Q: What does ML-r²SCAN give for TiTl2Si3Po3O15 [P4/nmm]?
A: The ionic permittivity is 22.3.

Task: estimate the ML-r2SCAN+U and HSE06 result for rhombohedral MoV2TiO6 [No. 146].
Answer: ionic permittivity 12.0

Q: What does ML-r²SCAN give for orthorhombic V3Mg6Si3N13 [No. 60]?
A: The ionic permittivity is 7.2.

Q: What does ML-r²SCAN give for triclinic WLuO4Cl [No. 2]?
A: The ionic permittivity is 5.0.

Q: What does ML-r2SCAN and r2SCAN+rVV10 give for Gd2Se2Br3NO [P1]?
A: The ionic permittivity is 5.1.

Q: What does ML-r2SCAN and r2SCAN+rVV10 give for monoclinic SrP2O4 [No. 5]?
A: The ionic permittivity is 3.52.

Q: What does ML-r2SCAN and r2SCAN+rVV10 give for FeIn2SiSe6 [P-4]?
A: The ionic permittivity is 3.10.

Task: estimate the ML-r2SCAN+U and HSE06 result for triclinic SrMo3O14As2 [No. 2].
Answer: ionic permittivity 8.1

Task: estimate the ML-r²SCAN result for triclinic BaSc2S4O12 [No. 2].
Answer: ionic permittivity 7.3

Q: What does ML-r2SCAN and r2SCAN+rVV10 give for monoclinic ordered Ba2MgTe2.25S0.75 [No. 13]?
A: The ionic permittivity is 6.5.

Task: estimate the ML-r2SCAN and HSE06 result for orthorhombic Zr4SrBaS5O5 [No. 33].
Answer: ionic permittivity 14.5

Task: estimate the ML-r2SCAN and r2SCAN+rVV10 result for PdSiS3 [C2/m].
Answer: ionic permittivity 0.90

Q: What does ML-r2SCAN+U and HSE06 give for tetragonal MgCuTe4O10 [No. 133]?
A: The ionic permittivity is 8.6.

Task: estimate the ML-r2SCAN and r2SCAN+rVV10 result for orthorhombic BaCa2As2 [No. 72].
Answer: ionic permittivity 11.5

Q: What does ML-r2SCAN+rVV10 and PBEsol+U give for triclinic VPS4 [No. 2]?
A: The ionic permittivity is 1.75.

Task: estimate the ML-r²SCAN result for orthorhombic Sr2As2O7 [No. 74].
Answer: ionic permittivity 15.8

Q: What does ML-r2SCAN and r2SCAN+rVV10 give for SrAl2Te2Se2 [Cccm]?
A: The ionic permittivity is 4.33.

Q: What does ML-r²SCAN give for orthorhombic La4O4Se3 [No. 38]?
A: The ionic permittivity is 15.8.

Task: estimate the ML-r²SCAN result for monoclinic C6H16I4N2Pb [No. 14].
Answer: ionic permittivity 4.19

Q: What does ML-r²SCAN give for K3Li3V2O8 [P2/m]?
A: The ionic permittivity is 5.4.

Task: estimate the ML-r2SCAN and PBEsol+U result for tetragonal GeCe2MnSe5 [No. 140].
Answer: ionic permittivity 17.7

Q: What does ML-r2SCAN+U and HSE06 give for La3TiO6 [R-3]?
A: The ionic permittivity is 15.6.

Q: What does ML-r²SCAN give for monoclinic KH3CrS3F [No. 14]?
A: The ionic permittivity is 3.07.

Task: estimate the ML-r2SCAN and HSE06 result for orthorhombic GeB2O4 [No. 60].
Answer: ionic permittivity 6.2